Learned estimates of DFT results for possibly hypothetical materials

- YIn2Ga2Pt6 [P-6m2]: ML-r²SCAN T_vis of a 10 nm film 29.4 %
- Ni3AlB [Pm-3m]: ML-r²SCAN crystallographic density D_x 6.76 g/cm^3
- Y4O4Te3 [R3]: ML-r²SCAN shifted to the HSE06 gap η_max of an ideal 0.5 μm thick solar cell (direct transitions only) 21.8 %
- La3Zn8 [C2/m]: ML-r²SCAN resistivity–mean free path product along the best axis 14.6 ×10⁻¹⁶ Ω m²
- SrY2Ir2 [I4/mmm]: ML-r²SCAN interband ε_2 at 1 eV 22.3
- Hf9Ti2TeO24 [Ama2]: ML-r²SCAN estimated min. direct gap 3.06 eV
- Ba2Mg6In3 [P-62m]: ML-r²SCAN L* 77.5
- Mg4Ni2Al [R-3m]: ML-r²SCAN interband ε_2 at 1.25 eV 23.2
- CaZnIn [Pnma]: ML-r²SCAN cohesive energy E_c 2.44 eV atom⁻¹
- In (101)/YAlO3 (001) interface: ML-r²SCAN+rVV10 (remark: this method failed a lab check) equilibrium wetting angle θ_eq 63 °
- CaMn2AsS2 [P-1]: ML-r²SCAN crystallographic density D_x 3.76 g/cm^3
- Cr (110)/ZrC (001) interface: ML-r²SCAN+rVV10 (remark: this method failed a lab check) equilibrium wetting angle θ_eq 92 °
- BaSrZn2Pt [Pmn2_1]: ML-r²SCAN volume-normalized absorption cross section of a small nanosphere in water (700–1350 nm) 6.88 μm²/μm³
- CaCuGa4 [Cmcm]: ML-r²SCAN modulus of elasticity 99 GPa
- La2ZnS4 [Pnma]: ML-r²SCAN+rVV10 lattice vibrational free energy at 50 K 31.8 meV/atom
- YZn2In2 [I4/mmm]: ML-r²SCAN square root of the mean-square Fermi velocity 8.9 ×10⁵ m/s
- Cd4AgSnGeAs3Se6 [Cc]: ML-r²SCAN crystallographic density D_x 5.52 g/cm^3
- Cd3Ge(OH)6F2 [C2/m]: ML-HSE06 estimated min. direct gap 4.05 eV
- SrZn10SbSe10F5 [I-4m2]: ML-r²SCAN+SOC r2SCAN-calculated gap including spin-orbit effects 1.24 eV
- Mn3(AsO4)2 (manganese(II) arsenate) [P2_1]: ML-r²SCAN+U and HSE06 electronic polarizability 17.2 Å³ per formula unit
- RbMgH3 [P63/mmc]: ML-r²SCAN polaron-renormalised hole mass 1.70 m_0
- SrSnI4 [C2/m]: ML-r²SCAN+rVV10 estimated smallest direct gap including spin–orbit coupling (SOC) 2.44 eV
- La6Os6In17 [Fm-3m]: ML-r²SCAN N(E_F) 0.566 per eV per atom
- SrMgSn [Pnma], (101) surface, from the bulk band edges: ML-HSE06 electron affinity 2.52 eV